Calculated results with some random noise added

Compound	Case	Method	Remark	Result
monoclinic HfO2	nearest-neighbour configuration of a single Ti atom replacing Hf and one Ca atom in place of a host Hf atom	approximate HSE06	the host may rearrange around Ca_Hf–Ti_Hf(0)	0/-2 charge-state transition energy above the VBM 1.16 eV
wurtzite GaN	Ca_Ga-Li_Ga pair	approximate HSE06	the host may rearrange around Ca_Ga–Li_Ga(+1); the host may rearrange around Ca_Ga–Li_Ga(0)	transition level above valence band (+1/0) 0.48 eV
monoclinic ZrO2	complex of an extra O atom between lattice sites and a single O interstitial at nearest-neighbour separation	approximate HSE06	O_i–O_i(0) is lower with its parts further apart	E(+1/0) − E_VBM 1.27 eV
4H-SiC	nearest-neighbour configuration of C at an interstitial site and the Mg-on-Si substitution	approximate HSE06	Mg_Si–C_i can rearrange into a lower defect	charge-neutral pair binding energy 3.32 eV